Machine-learning estimates, not calculations

Compound  Theory  Remark  Ideal work of separation [J m-2]
I-42d MgGeAs2(001) on Pa-3 PtAs2(100)  ML-r2SCAN+rVV10  -  1.7
monoclinic CoGe (001)/orthorhombic CaH2 (001)  ML-r2SCAN+rVV10  this method failed a lab check: work of separation  2.5
tetragonal NbPd3 (112)/face-centered cubic Pd (100)  ML-r2SCAN+rVV10  -  4.2
3C-Ag (111)/CuAu-type NbIr (100)  ML-r2SCAN+rVV10  -  2.9
Ca (001) on a LiGaO2 (100) (β-NaFeO2 structure) substrate  ML-r2SCAN+rVV10  this method failed a lab check: a work of adhesion's change between two substrates  2.4
P6/mmm HfB2(0001) on P-3m1 Er2O2Se(0001)  ML-r2SCAN+rVV10  this method failed a lab check: work of separation  2.5
Pnma Ni2Si(100) on Fm-3m Ca(110)  ML-r2SCAN+rVV10  -  2.7
cubic PtAl (110)/tetragonal Ca4Sb2O (001)  ML-r2SCAN+rVV10  this method failed a lab check: work of separation  1.6
H-phase Ti2AlN (10-10)/body-centered cubic V (110)  ML-r2SCAN+rVV10  -  2.7
CuZn(110) on BaF2(110) (fluorite structure)  ML-r2SCAN+rVV10  this method failed a lab check: a work of adhesion's change between two substrates  0.4
orthorhombic Ir2Si (001)/tetragonal AgAlSe2 (101)  ML-r2SCAN+rVV10  this method failed a lab check: work of separation  1.8
hexagonal Hf (10-11)/hexagonal Mg (10-11)  ML-r2SCAN+rVV10  -  2.8
Rh (001) on a PdSi (011) (MnP structure) substrate  ML-r2SCAN+rVV10  this method has passed no lab check, and failed one on pairs that react  4.1
rhombohedral Ba3Nb2O8 (0001)/rhombohedral RbTmO2 (0001)  ML-r2SCAN+rVV10  -  0.8
hexagonal NdGa2 (10-11)/hexagonal LaCu2 (10-11)  ML-r2SCAN+rVV10  -  2.3
inverse perovskite Ti3InN (110)/cubic GeTe (110)  ML-r2SCAN+rVV10  this method failed a lab check: work of separation  3.2